Machine-learning estimates, not calculations

Q: What does ML-HSE06 give for the Cu_Ga-N_i pair in zinc-blende GaAs (remark: shallow levels aren't counted)?
A: The transition level above valence band (-1/-2) is 1.09 eV.

Task: estimate the ML-HSE06 result for Ga on Si's site next to Zn on C's site in 4H-SiC.
Answer: binding energy (attraction positive) for Ga_Si(-1) + Zn_C(-2) → Ga_Si–Zn_C(-3) -1.46 eV

Task: estimate the ML-estimated r2SCAN result for S_O bound to a nearest-neighbour O vacancy carrying total charge +2 in Y2O3 in Ia-3 (bixbyite).
Answer: activation energy for migration 1.88 eV

Q: What does ML-estimated HSE06 give for Ti on the Hf sublattice paired with the H interstitial at nearest-neighbour distance in monoclinic HfO2?
A: The energy lowering upon pairing, Ti_Hf(-1) + H_i(-1) → Ti_Hf–H_i(-2) is -0.1 eV.

Task: estimate the ML-predicted HSE06 result for interstitial Ni beside interstitial Cl in silicon (remark: shallow levels aren't counted).
Answer: depth of the +1/0 level below the CBM 0.12 eV

Task: estimate the ML-estimated HSE06 result for B on Si's site next to interstitial Si in β-Si3N4.
Answer: defect-pair binding energy for B_Si(0) + Si_i(+2) → B_Si–Si_i(+2) 2.39 eV

Task: estimate the estimated HSE06 result for Br in place of one O atom paired with an O vacancy in rhombohedral LaAlO3 in R-3c.
Answer: binding energy with pair and constituents neutral 0.48 eV

Task: estimate the surrogate HSE06 result for a H atom at an interstitial site beside an extra, interstitial Ga atom in wurtzite GaN.
Answer: fixed-charge binding energy for Ga_i(+1) + H_i(-1) → Ga_i–H_i(0) 1.77 eV

Task: estimate the ML-HSE06 result for a nearest-neighbor pair of an extra, interstitial fluorine atom and tin at a zirconium site in monoclinic ZrO2.
Answer: binding energy of the neutral pair 0.06 eV

Task: estimate the ML-HSE06 result for B on Mo's site next to K on Mo's site in 2H-MoS2.
Answer: binding energy at E_F = the conduction band's bottom -0.33 eV

Q: What does estimated HSE06 give for C on Ge's site next to interstitial H in rutile GeO2 in P42/mnm (remark: shallow levels aren't counted)?
A: The transition level above valence band (+1/-1) is 3.57 eV.

Q: What does ML-estimated r2SCAN give for iron migration by the interstitial mechanism in LiTaO3 in R3c (rhombohedral, charge +1)?
A: The diffusion barrier is 1.52 eV.

Task: estimate the ML-HSE06 result for one H atom in place of a host C atom adjacent to an extra F atom between lattice sites in diamond (C).
Answer: equilibrium binding energy at the conduction band's bottom -1.61 eV

Q: What does ML-predicted HSE06 give for the V_O-Li_i complex in bixbyite Sc2O3 (remark: shallow levels aren't counted)?
A: The transition level above valence band (+3/+2) is 3.26 eV.

Q: What does estimated HSE06 give for the nearest-neighbour pair of substitutional Mg on the Be site and substitutional K on the Be site in alpha-BeO?
A: The energy gain upon K_Be(+1) + Mg_Be(0) → K_Be–Mg_Be(+1) is 0.66 eV.

Q: What does estimated HSE06 give for the V_N-V_O pair in orthorhombic Si2N2O (remark: shallow levels aren't counted)?
A: The transition level for 0/-1 relative to the VBM is 3.42 eV.